K3GaF6 in No. 12 by ML-r2SCAN+U and HSE06 => electronic polarisability 8.9 Å³ per formula unit
Mg2Ca5Sn3N2 in No. 65 by ML-r²SCAN => longitudinal sound speed 5.44 km/s
orthorhombic Ca3VN3 (001) with a cubic HfPdSn (110) overlayer by ML-r2SCAN+rVV10 with HSE06 band edges => conduction offset (film less substrate) -0.53 eV
Zr3NpGe3 in No. 161 by ML-r²SCAN => size of the spin polarisation at Fermi level 1.6 %